According to ML-GGA-PBEsol, FeZn<sub>3</sub> in No. 136 has an intrinsic resistivity at 300 K of 49 micro-ohm cm. At the ML-PBEsol with spin–orbit coupling level, Hf4Zr6Al2C3N in P63mc shows an intrinsic resistivity at 300 K of 69 micro-ohm cm. At the ML-r2SCAN meta-GGA level, Y<sub>5</sub>AlSi<sub>2</sub> in No. 140 shows an intrinsic resistivity at 300 K of 126 micro-ohm cm. According to ML-r2SCAN meta-GGA, Zr<sub>6</sub>Sc<sub>6</sub>GaTe<sub>5</sub>As<sub>3</sub> in No. 115 has an intrinsic resistivity at 300 K of 38 micro-ohm cm.